Estimated by a model fitted to DFT

compound; functional; remark; work of separation [J/m²]
BaGeF6(01-12) covered by Mo3Ga(100); estimated r2SCAN+rVV10; this method failed a lab check: work of separation; 0.99
ε-GaSe(0001) covered by WSi2(110); estimated r2SCAN+rVV10; this method failed a lab check: work of separation; 0.53
R-3m LiPb(10-11) on Cmcm YSi(111); estimated r2SCAN+rVV10; -; 1.33
fluorite-type ThO2(110)–Y(0001) interface; estimated r2SCAN+rVV10; this method failed a lab check: a work of adhesion's change between two substrates; 1.61
IrF3(01-12) covered by Nb5Si3(101); estimated r2SCAN+rVV10; this method failed a lab check: work of separation; 3.4
Pm-3n W(110) on Fd-3m Bi2Ru2O7(110); estimated r2SCAN+rVV10; -; 4.37
Er(10-10) covered by TbMg(111); estimated r2SCAN+rVV10; -; 2.05
cubic GeTe(110) covered by CuAl(001); estimated r2SCAN+rVV10; this method failed a lab check: work of separation; 1.4
Cu3VS4(110) covered by NdRhO3(100); estimated r2SCAN+rVV10; -; 1.37
ScNi2(100) covered by PdGa(100); estimated r2SCAN+rVV10; -; 3.3
Ni(001) on Si3N4(10−10) (α-silicon nitride structure); estimated r2SCAN+rVV10; this method failed its lab check; 2.72
NaNO3(11-20) covered by ScGe2(010); estimated r2SCAN+rVV10; this method failed a lab check: work of separation; 1.21
RbTmO2(10-11) covered by ScPt(111); estimated r2SCAN+rVV10; this method failed a lab check: work of separation; 1.43
RuIn3(101) covered by YPt3(110); estimated r2SCAN+rVV10; this method failed a lab check: work of separation; 3.36
cubic CdS(110) covered by Ca2SnO4(010); estimated r2SCAN+rVV10; -; 1.39
ScPt(111) covered by Hf5Ge3(0001); estimated r2SCAN+rVV10; -; 4.11
P63/mmc Ru(10-10) on Pmc21 ScAlN2(010) [wurtzite (10-10)]; estimated r2SCAN+rVV10; this method failed a lab check: work of separation; 2.75
Pm-3m YAg(111) on Fm-3m La(100); estimated r2SCAN+rVV10; -; 1.89
Pnma HfSi(001) on I41/a SrWO4(101); estimated r2SCAN+rVV10; this method failed a lab check: work of separation; 0.94
I41/amd CaCrO4(101) on I4/mmm Ba2ZrO4(001); estimated r2SCAN+rVV10; -; 0.7
C2/m TaTe2(20-1) on I-42d CuBSe2(110); estimated r2SCAN+rVV10; this method failed a lab check: work of separation; 0.29
P6/mmm HfB2(11-20) on P-3m1 BaMg2P2(10-11); estimated r2SCAN+rVV10; this method failed a lab check: work of separation; 1.52
P21/m TaSe3(10-2) on Pm-3n Mo3Ga(100); estimated r2SCAN+rVV10; -; 2.24
ZnO(10-10) covered by GdGaO3(100); estimated r2SCAN+rVV10; -; 1.96
P63/m Nb3S4(11-20) on Fm-3m LuN(100); estimated r2SCAN+rVV10; this method failed a lab check: work of separation; 1.05
Sr3SiO(010) covered by In(001); estimated r2SCAN+rVV10; this method failed a lab check: work of separation; 1.28
Tm(10-11) covered by MnAs(10-10); estimated r2SCAN+rVV10; -; 2.85
Ge(100) covered by Ti3AlN(100); estimated r2SCAN+rVV10; this method failed a lab check: work of separation; 3.35
TaN(10-10) [P-6m2] covered by Be(0001); estimated r2SCAN+rVV10; -; 1.95
TiC(100) covered by ZrSi2(021); estimated r2SCAN+rVV10; -; 2.44
InBr(110) covered by NiSi2(111); estimated r2SCAN+rVV10; this method failed a lab check: work of separation; 0.58
TaN-terminated ε-Fe2N-type Ta2N(10−11)–Y(0001) interface; estimated r2SCAN+rVV10; this method has passed no lab check, and failed one on pairs that react; 3.1